A machine-learned model estimated all of the following values to approximate the stated functional; they are not calculations or measurements. Some random noise has been added.

In this work, the total binding energy (energy released on assembling the neutral cluster from isolated neutral defects) for a vacant site bordered by two Ga and two Bi in substitutional positions in Ge at the ML-HSE06 level is 4.2 eV.
Applied to S substituting for Si at the Re (hcp)/Si(111) interface (remark: an idealized interface), ML-r2SCAN gives the energy of segregation (dopant at the optimal interface site minus dopant in the semiconductor) as -1.6 eV.
If you need the dopant segregation energy (positive if the dopant prefers the semiconductor interior to every interface site) for interstitial Au at the boundary between Si(110) and a film of NiP (relaxed from COD 1537574) (remark: an idealized interface), ML-r2SCAN gives -2.51 eV.
For the pair stabilization energy (energy saved by combining two neutral defects into a neutral complex) for Si containing Co at a site normally held by Si and C at a site normally held by Si as nearest neighbours, the ML-HSE06 value is 0.1 eV.
The energy of segregation (dopant at the optimal interface site minus dopant in the semiconductor) for the Cr interstitial at the plane of contact between ScRh3 and Si(001) (remark: an idealized interface), according to ML-r2SCAN, is about -1.01 eV.
The predicted interface segregation energy (lowest-energy interface site minus semiconductor bulk site) for Sn occupying one Ge site at an interface site in the FeGe/Ge(001) stack (remark: an idealized interface), using ML-r2SCAN, is about -0.44 eV.
Entry for a defect pair in SiGe (F-43m) with substitutional Li on the Ge site next to the Cd_Ge substitutional defect: ML-HSE06 complex binding energy (sum of the two neutral formation energies minus that of the neutral pair) = 2.0 eV.
The ML-HSE06 result for the pair binding energy of substitutional Sc on the Al site in the first coordination shell of one Fe atom in an interstitial position in Al2O3 (R-3c) (remark: all defects neutral) is about 0.73 eV.
Using ML-HSE06, we find that the defect binding energy (pair and separate parts all uncharged, positive means bound) for Cu at an interstitial site and substitutional Bi on the O site side by side in LaAlO3 is about 3.0 eV.
Modelling an interface holding O at 3.4 atoms per nm² between Ru(0001) and Hf-ended HfB2(0001) (aluminium diboride structure) (remark: this method has passed no lab check, and failed one on pairs that react) with ML-r2SCAN+rVV10, one finds that the relaxed separation energy per unit area is 3.6 J/m².
Going by ML-HSE06, the pair stabilization energy (energy saved by combining two neutral defects into a neutral complex) for As occupying one O site immediately neighbouring Ta on the Hf sublattice in HfSiO4 should be 3.5 eV.
The predicted bulk-to-interface transfer energy (dopant energy at the best interface site minus that in the semiconductor) for Te on a host lattice site located at the Si(110)/Sc3In boundary (remark: an idealized interface), using ML-r2SCAN, is -2.5 eV.
The ML-r2SCAN+rVV10 impurity-modified work of separation for Al(001) on TiO2(110) (rutile structure) with 7.3e14 atoms/cm² of Cl between them (remark: this method failed a lab check: a work of adhesion's change between two substrates) is 1.1 J/m².
Applied to the Pt interstitial at the plane of contact between Hf5Ge3 and Si(001) (remark: an idealized interface), ML-r2SCAN gives the dopant segregation energy (best interface site relative to the semiconductor interior, negative if the interface is preferred) as about -3.2 eV.
Question: For the 1NN complex of the Cu-on-Si substitution with substitutional Fe on the Si site in Si, what is the pair stabilization energy (energy saved by combining two neutral defects into a neutral complex) in ML-HSE06? Answer: 0.6 eV.
